ML estimates for real and hypothetical materials (not simulated directly):

[ML-r²SCAN+rVV10 with HSE06 band edges] monolayer antimonene on W(100) (remark: this method failed a lab check): Schottky barrier Φn = 1.1 eV